Within ML-HSE06, a tungsten-for-tantalum substitution (WTa) in Ta2O5 (Cm) (remark: further charges may be stable) is found to have a (0/-1) defect level above the top of the valence band of 4.40 eV.
Within ML-r2SCAN with HSE06 band edges, a nickel-for-indium substitution (NiIn) in InZn2AgS4 (I-42m) (remark: further charges may be stable) is found to have a (0/-1) defect level above the top of the valence band of 1.01 eV.
A fluorine-for-oxygen substitution (FO) in RbYSe2O8 (I-4) was studied in ML-DD-RSH-CAM (remark: further charges may be stable), where its (0/-1) defect level above the top of the valence band equals 4.27 eV.
An aluminum-for-silicon substitution (AlSi) in wurtzite-stannite CdCu2SiSe4 was studied in ML-r2SCAN with HSE06 band edges (remark: further charges may be stable), where its (0/-1) defect level above the top of the valence band equals 0.06 eV.
A vacancy on the oxygen sublattice (VO) in TiOI2 (Cmc2_1) was studied in ML-DD-RSH-CAM (remark: further charges may be stable), where its (0/-1) defect level above the top of the valence band equals 1.62 eV.
A nitrogen-for-oxygen substitution (NO) in Ta2ZnO6 (P4_2/mnm) was studied in ML-r2SCAN with HSE06 band edges (remark: further charges may be stable), where its (0/-1) defect level above the top of the valence band equals 1.41 eV.
Within ML-DD-RSH-CAM, a vacancy on the thallium sublattice (VTl) in BiLa2Tl3S6 (C2/m) (remark: further charges may be stable) is found to have a (0/-1) defect level above the top of the valence band of 0.00 eV.
Within ML-r2SCAN with HSE06 band edges, a vanadium-for-scandium substitution in Ga5Sc3O12 (Ia-3d) (remark: further charges may be stable) is found to have a (0/-1) defect level above the top of the valence band of 4.17 eV.
A magnesium-for-francium substitution (MgFr) in Bi2SrRaFr2 (Pmc2_1) was studied in ML-r2SCAN+rVV10 with HSE06 band edges (remark: further charges may be stable), where its (0/-1) defect level above the top of the valence band equals 0.84 eV.
A fluorine-for-selenium substitution (FSe) in Mg3TeSe2 (Cc) was studied in ML-r2SCAN+rVV10 with HSE06 band edges (remark: further charges may be stable), where its (0/-1) defect level above the top of the valence band equals 2.62 eV.
A lithium-for-beryllium substitution (LiBe) in ordered BeCdTe0.5Se1.5 (C2) was studied in ML-DD-RSH-CAM (remark: further charges may be stable), where its (0/-1) defect level above the top of the valence band equals 0.27 eV.
Within ML-r2SCAN with HSE06 band edges, a silicon-for-boron substitution (SiB) in Na2KBO3 (Pmmn) (remark: further charges may be stable) is found to have a (0/-1) defect level above the top of the valence band of 3.92 eV.
Within ML-HSE06, a tin-for-antimony substitution (SnSb) in BaSbO2Cl (Cmcm) (remark: further charges may be stable) is found to have a (0/-1) defect level above the top of the valence band of 1.43 eV.
Ge on As's site in BeAs2 (C2/c) was studied in ML-HSE06 (remark: further charges may be stable), where its (0/-1) defect level above the top of the valence band equals 0.04 eV.
Within ML-r2SCAN+rVV10 with HSE06 band edges, P on S's site in WS2 (P63/mmc) (remark: further charges may be stable) is found to have a (0/-1) defect level above the top of the valence band of 0.07 eV.
Within ML-HSE06, a silicon-for-antimony substitution (SiSb) in FeSb4 (C222_1) (remark: further charges may be stable) is found to have a (0/-1) defect level above the top of the valence band of 0.18 eV.